Estimated by a model fitted to DFT

Crystal  Theory  Remark  Work of separation [J/m²]
Be (0001)/Ni2B (101) interface  estimated r2SCAN+rVV10  this method has passed no lab check, and failed one on pairs that react  4.23
I4/mmm HfH2(101) on F-43m BP(110)  estimated r2SCAN+rVV10  this method failed a lab check: work of separation  2.23
NbIr3 (110)/Sr (0001)  estimated r2SCAN+rVV10  -  3.23
Mo3Si (110)/SnO2 (110)  estimated r2SCAN+rVV10  this method failed a lab check: work of separation  2.71
YGe3 (001)/ErAs (100)  estimated r2SCAN+rVV10  -  1.13
Ag (111)/PtIn2 (110)  estimated r2SCAN+rVV10  -  1.84
TaTe2 (20-1)/Pd7Se2 (100)  estimated r2SCAN+rVV10  -  1.2
InP (110)/GeSe (100)  estimated r2SCAN+rVV10  -  0.36
W2C (111)/CaAg (111)  estimated r2SCAN+rVV10  -  2.53
Mo (100)/Cs2Se3 (010)  estimated r2SCAN+rVV10  this method failed a lab check: work of separation  2.09
ScPd3 (100)/CuGaSe2 (110)  estimated r2SCAN+rVV10  this method failed a lab check: work of separation  1.91
HfO2 (010) [Pbca]/RuAl2 (101)  estimated r2SCAN+rVV10  -  2.07
I4/mcm Ta2Si(101) on I4/mmm WSi2(110)  estimated r2SCAN+rVV10  -  4.13
Cmc21 Bi2SiO5(100) on F-43m AlAs(110)  estimated r2SCAN+rVV10  -  2.05
TiO2 (101) [P4_2/mnm]/Cs2O (0001)  estimated r2SCAN+rVV10  -  0.47
K (110)/ZrC (110) interface  estimated r2SCAN+rVV10  this method has passed no lab check, and failed one on pairs that react  0.97